Task: estimate the ML-HSE06 with spin–orbit coupling result for the junction between SiGe (Ge content 65.625%) and In0.1875Ga0.8125As0.75Sb0.25, coherently strained to (001)-oriented Al0.875Ga0.125As (remark: this method failed a lab check).
Answer: VBO (Si0.34375Ge0.65625 − In0.1875Ga0.8125As0.75Sb0.25) -0.1 eV